Calculated results with some random noise added

HfSiO4 (I41/amd, no. 141), complex formed by oxygen-site fluorine and a hydrogen interstitial defect
functional: approximate HSE06
transition level below conduction band (+2/0): 3.02 eV

3C-SiC (F-43m, no. 216), complex formed by carbon-site nitrogen and a silicon monovacancy
functional: approximate HSE06
transition level below conduction band (+1/0): 2.24 eV

h-BN (P63/mmc), C on B's site next to Mg on B's site
functional: approximate HSE06
remark: C_B–Mg_B(-2) has rearranged away from the named sites
transition level below conduction band (0/-2): 0.52 eV

monoclinic HfO2 (P21/c, no. 14), complex formed by oxygen-site carbon and a fluorine interstitial defect
functional: approximate HSE06
remark: the host may rearrange around C_O–F_i(-1); C_O–F_i can rearrange into a lower defect
transition level below conduction band (-1/-3): 1.97 eV